crystal & method & remark & separation work [J/m^2] \\
\hline
Pnma Ni3B(001) on I4/mmm WSi2(001) & ML-r²SCAN+rVV10 & this method failed a lab check & 4.73 \\
cubic ScPd$_3$ (110)/pyrochlore Ca$_2$Nb$_2$O$_7$ (110) & ML-r²SCAN+rVV10 & this method failed a lab check & 1.34 \\
cubic LaZn (100)/orthorhombic Sb$_2$S$_3$ (100) & ML-r²SCAN+rVV10 & this method failed a lab check & 2.97 \\
tetragonal ZnF$_2$ (100)/tetragonal ZnF$_2$ (110) & ML-r²SCAN+rVV10 & this method failed a lab check & 1.37 \\
P-3m1 Sb2Te(0001) on I-42d ZnSnP2(101) & ML-r²SCAN+rVV10 & this method failed a lab check & 0.51 \\
cubic VN (100)/tetragonal HfO$_2$ (101) & ML-r²SCAN+rVV10 & this method failed a lab check & 1.57 \\
orthorhombic ZrGe$_2$ (001)/orthorhombic Ba$_2$ZnAs$_2$ (010) & ML-r²SCAN+rVV10 & this method failed a lab check & 0.89 \\
orthorhombic CaSO$_4$ (001)/4H SiC (10$\bar{1}$0) & ML-r²SCAN+rVV10 & this method failed a lab check & 0.76 \\
α-W (111)/bcc Nb (110) & ML-r²SCAN+rVV10 & this method failed a lab check & 4.92 \\
hexagonal GaN (10$\bar{1}$0)/orthorhombic Ta$_3$N$_5$ (001) & ML-r²SCAN+rVV10 & this method failed a lab check & 2.13 \\
Cmce KO(010) on Pnma CaZrO3(010) & ML-r²SCAN+rVV10 & this method failed a lab check & 1.36 \\
bcc Nb (110)/cubic ZnS (111)B, lattice match 3 & ML-r²SCAN+rVV10 & this method failed a lab check & 2.78 \\
cubic ZnSe$_2$ (100)/rhombohedral GaF$_3$ (0001) & ML-r²SCAN+rVV10 & this method failed a lab check & 0.81 \\
P63/mmc Ta2GaC(0001) on Pm-3n Mo3Ga(100) & ML-r²SCAN+rVV10 & this method failed a lab check & 5.12 \\
tetragonal Ta$_2$Se (001)/β-BaCu$_4$S$_3$ (011) & ML-r²SCAN+rVV10 & this method failed a lab check & 0.48 \\
Fd-3m MgAl2O4(110) on P-3m1 SrMg2N2(0001) & ML-r²SCAN+rVV10 & this method failed a lab check & 1.55 \\
orthorhombic Mo$_2$C (010)/trigonal Pr$_2$O$_2$S (0001), lattice match 2 & ML-r²SCAN+rVV10 & this method failed a lab check & 2.04 \\
Pm-3m YMg(110) on Fm-3m MgO(100) & ML-r²SCAN+rVV10 & this method failed a lab check & 0.73 \\
orthorhombic perovskite NaMgF$_3$ (010)/rhombohedral KPrS$_2$ (10$\bar{1}$4) & ML-r²SCAN+rVV10 & this method failed a lab check & 0.85 \\
chalcopyrite AgAlTe$_2$ (110)/orthorhombic Sr$_3$Sn$_2$O$_7$ (100) & ML-r²SCAN+rVV10 & this method failed a lab check & 0.70 \\
tetragonal NbAs (101)/tetragonal InGaP$_2$ (112) [zincblende (110)] & ML-r²SCAN+rVV10 & this method failed a lab check & 1.79 \\
hexagonal Dy (0001)/cubic LaP (100) & ML-r²SCAN+rVV10 & this method failed a lab check & 1.85 \\
B1 KI (110)/tetragonal TiAlN$_2$ (001) [rock salt (100)] & ML-r²SCAN+rVV10 & this method failed a lab check & 0.45 \\
orthorhombic GeS (001)/monoclinic InGa$_3$N$_4$ (010) [wurtzite (11-20)] & ML-r²SCAN+rVV10 & this method failed a lab check & 0.98 \\